Within ML-r2SCAN meta-GGA, HfGaAs4 (C2/m) is found to have a permittivity at 633 nm (ε1) of 8.8. PbLa₁₂O₁₉ (P6₃/mmc) was studied in ML-r²SCAN shifted to the HSE06 gap, where its birefringence at long wavelengths equals 0.0120. Within ML-r²SCAN+rVV10, KAgZrTe₃ (P2₁/m) is found to have a formation energy with spin-orbit coupling of -0.93 eV/atom. Mg4Ga3Ni3GeB4 (P3m1) was studied in ML-r2SCAN meta-GGA, where its magnetisation equals 0.020 T. Within ML-r2SCAN meta-GGA, Sr₅Ta₂CuO₁₁ (Cm) is found to have a mean field temperature of 44 K. Within ML-r²SCAN shifted to the HSE06 gap, SiCuAsS₃ (Pbam) is found to have an onset of direct absorption at 10 per μm of 2.96 eV. Within ML-r2SCAN meta-GGA, Sc₄Mg₅Mn₂ (P2/m) is found to have an elastic constant (C44) of 33.4 GPa. The (100) surface of NaCaBi (P4/nmm) (from the bulk band edges) was studied in ML-HSE06 hybrid DFT, where its electron affinity equals 2.07 eV.